Surrogate-model predictions

formula & method & remark & separation work [J m-2] \\
\hline
Fm-3m NaH (100) on a Pm-3m Ca$_3$BiN (100) substrate & surrogate r2SCAN+rVV10 & - & 0.5 \\
P6$_3$/mmc Ho (0001) on a P4$_2$/nmc HfO$_2$ (101) substrate & surrogate r2SCAN+rVV10 & this method failed a lab check: work of separation & 2.2 \\